Output of a DFT surrogate for real and hypothetical materials (not first-principles results).

According to ML-DFT-r2SCAN, monoclinic Ac1 Co2 Si2 (Pm) has an energy of formation of -0.52 eV/atom.

According to ML-DFT-r2SCAN, cubic Co6 Mg12 Sc1 (Im-3) has an energy of formation of 0.09 eV/atom.

At the ML-DFT-r2SCAN level, cubic Ca11 Ga12 Pt16 Y2 (Fd-3m) shows an energy of formation of -1.00 eV/atom.

According to ML-r²SCAN+rVV10, trigonal Cu1 Fe1 Mg1 O3 (P3m1) has an energy of formation of -1.84 eV/atom.

According to ML-r²SCAN+U+rVV10, rhombohedral Co3 Cr1 O24 Pt8 Ti4 (R-3m) has an energy of formation of -1.61 eV/atom.

At the ML-DFT-HSE06 level, tetragonal S5 Si1 Sr2 Zn1 (P4/nmm) shows an energy of formation of -1.49 eV/atom.

According to ML-DFT-r2SCAN, Sc3Cu8In (P21/m) has an energy of formation of -0.26 eV/atom.

At the ML-r²SCAN+rVV10 level, Cu3TiO2F6 (R-3m) shows an energy of formation of -2.19 eV/atom.